| crystal | functional | remark | result |
|---|---|---|---|
| 4H-SiC covered by amorphous P2Hf2O9 | ML-r²SCAN with hybrid band edges | a learned potential made the glass; this method failed a lab check | conduction band offset (P2Hf2O9 minus 4H-SiC) 2.56 eV |
| Si3Ge covered by amorphous Si0.9Ga0.1O1.67N0.19 | ML-r²SCAN with hybrid band edges | a learned potential made the glass; this method failed a lab check | conduction band offset (Si0.9Ga0.1O1.67N0.19 minus Si3Ge) 2.83 eV |
| GaSb covered by amorphous Mg0.7B0.3O1.15 | ML-r²SCAN with hybrid band edges | a learned potential made the glass; this method failed a lab check | conduction band offset (Mg0.7B0.3O1.15 minus GaSb) 2.65 eV |
| GaN covered by amorphous Zr0.9Lu0.1O1.67N0.19 | ML-r²SCAN with hybrid band edges | a learned potential made the glass; this method failed a lab check | conduction band offset (Zr0.9Lu0.1O1.67N0.19 minus GaN) 1.08 eV |
| amorphous Sn0.5Zr0.5O1.45N0.36 on GaN | ML-r²SCAN with hybrid band edges | a learned potential made the glass; this method failed a lab check | conduction band offset (Sn0.5Zr0.5O1.45N0.36 minus GaN) -0.09 eV |
| Si3Ge covered by amorphous Ga2Ti2O7 | ML-r²SCAN with hybrid band edges | a learned potential made the glass; this method failed a lab check | conduction band offset (Ga2Ti2O7 minus Si3Ge) 0.57 eV |
| amorphous Sn0.8Ga0.2O1.9 on monolayer MoTe2 | ML-r²SCAN with hybrid band edges | a learned potential made the glass; this method failed a lab check | conduction band offset (Sn0.8Ga0.2O1.9 minus MoTe2) -1.55 eV |
| Ge covered by amorphous Ta0.7Si0.3O2.35 | ML-r²SCAN with hybrid band edges | a learned potential made the glass; this method failed a lab check | conduction band offset (Ta0.7Si0.3O2.35 minus Ge) 1.86 eV |
| Si covered by amorphous Sc0.7Sn0.3O1.65 | ML-r²SCAN with hybrid band edges | a learned potential made the glass; this method failed a lab check | conduction band offset (Sc0.7Sn0.3O1.65 minus Si) 0.65 eV |
| GaN covered by amorphous Zn0.9Si0.1O0.67N0.29 | ML-r²SCAN with hybrid band edges | a learned potential made the glass; this method failed a lab check | conduction band offset (Zn0.9Si0.1O0.67N0.29 minus GaN) -0.33 eV |
| monolayer MoS2 covered by amorphous GaO0.6N0.6 | ML-r²SCAN with hybrid band edges | a learned potential made the glass; this method failed a lab check | conduction band offset (Ga1O0.6N0.6 minus MoS2) 0.23 eV |
| amorphous Ti0.6Er0.4O1.31N0.33 on 4H-SiC | ML-r²SCAN with hybrid band edges | a learned potential made the glass; this method failed a lab check; 4f levels left out | conduction band offset (Ti0.6Er0.4O1.31N0.33 minus 4H-SiC) -0.62 eV |
| GaN covered by amorphous Hf0.8Be0.2O1.8 | ML-r²SCAN with hybrid band edges | a learned potential made the glass; this method failed a lab check | conduction band offset (Hf0.8Be0.2O1.8 minus GaN) 1.99 eV |
| GaN covered by amorphous Zr0.7La0.3O0.84N0.21 | ML-r²SCAN with hybrid band edges | a learned potential made the glass; this method failed a lab check | conduction band offset (Zr0.7La0.3O0.84N0.21 minus GaN) 0.95 eV |
| 4H-SiC covered by amorphous ErLuO3 | ML-r²SCAN with hybrid band edges | a learned potential made the glass; this method failed a lab check; 4f levels left out | conduction band offset (ErLuO3 minus 4H-SiC) -0.08 eV |
| amorphous Y0.6Si0.4O1.46N0.16 on 4H-SiC | ML-r²SCAN with hybrid band edges | a learned potential made the glass; this method failed a lab check | conduction band offset (Y0.6Si0.4O1.46N0.16 minus 4H-SiC) 1.22 eV |